Estimates for ideal, clean interfaces

ML-r2SCAN+rVV10 run on ScGe(001) on a Mo₃Ge(100) substrate finished: work of separation = 3.55 J/m²
ML-r2SCAN+rVV10 run on Pd₃Sn(100) on a Cu₃Ge(001) substrate finished: work of separation = 3.15 J/m²